Wherever a method is named below, the value is a machine-learned estimate of what it would give, not a calculation or measurement. Some random noise has been added.

Question: For a Cr interstitial adjacent to Na at the Al position in corundum (aluminium oxide), what is the binding energy of the complex for neutral defects (positive means attraction) in surrogate DFT-HSE06? Answer: 7.22 eV.
With surrogate DFT-HSE06, the complex binding energy (neutral pair from neutral constituents, positive if bound) for Co at an interstitial site paired with N replacing C (Co_i–N_C) in zinc-blende SiC is 1.3 eV.
Surrogate DFT-HSE06 binding energy of the complex for neutral defects (positive if bound) for interstitial B next to interstitial Zr in zinc-blende GaSb (F-43m): 1.8 eV.
Method: surrogate DFT-HSE06; property: binding energy (positive if they attract) (between neutral defects); structure: a pair made of a Sc-on-Zn substitution and a Ba-on-Zn substitution in wurtzite zinc monoxide; value: 0.3 eV.
Entry for W on Ga's site next to interstitial Mn in zinc-blende GaAs (F-43m): surrogate DFT-HSE06 binding energy (positive if they attract) (between neutral defects) = 1.16 eV.
The association energy (energy released on pairing) for neutral defects obtained with surrogate DFT-HSE06 for a Sb–Cr defect pair (Sb$_\text{In}$–Cr$_\text{i}$) in CuAu-type In$_{0.5}$Ga$_{0.5}$As (atomically ordered alloy) is 0.5 eV.
The table lists the surrogate DFT-HSE06 binding energy (positive if they attract) (between neutral defects) for a Ge-for-W substitution complexed with a W monovacancy in 2H-Se₂W as about 0.2 eV.
The table lists the surrogate DFT-HSE06 E_bind for neutral pair from neutral constituents (energy released on pairing) for Nb on C's site next to Sn on C's site in C (Fd-3m) as -0.4 eV.
The surrogate DFT-HSE06 defect-pair binding energy for the nearest-neighbour pair of cadmium on the Te sublattice and an added tungsten atom on top of the layer in MoTe2 monolayer (remark: all defects neutral) is 0.89 eV.
If surrogate DFT-HSE06 is used for the complex formed by interstitial carbon and strontium at the scandium position (C(i)–Sr(Sc)) in cubic Sc2O3 (Ia-3), the resulting binding energy (positive if they attract) (between neutral defects) is about 2.14 eV.
The predicted binding energy (positive if they attract) (between neutral defects) for a vacancy of Al next to interstitial Li in α-Al2O3 (R-3c), using surrogate DFT-HSE06, is about 8.2 eV.
Note that the surrogate DFT-HSE06 binding energy (positive if they attract) (between neutral defects) for a pair made of sulfur at an interstitial site and scandium at an interstitial site in cubic zinc telluride is 2.4 eV.
Here the binding energy (> 0 is attractive) for neutral defects for a vacancy of As next to Ba on Ga's site in zinc-blende GaAs (F-43m) is given by surrogate DFT-HSE06 as 3.03 eV.
Density functional theory with surrogate DFT-HSE06 puts the binding energy (drop in energy from two distant neutral defects to one neutral pair) for WS2 monolayer with one zinc atom adsorbed on the sheet sitting right next to the V_W defect at 3.6 eV.
Going by surrogate DFT-HSE06, the neutral-state binding energy for an adsorbed hydrogen atom directly beside sulfur substituting for Se in MoSe2 monolayer should be 0.60 eV.
For a system consisting of the Pd_{Si}–P_{N} complex in β-N4Si3, the surrogate DFT-HSE06 binding energy (positive if they attract) (between neutral defects) is 3.11 eV.
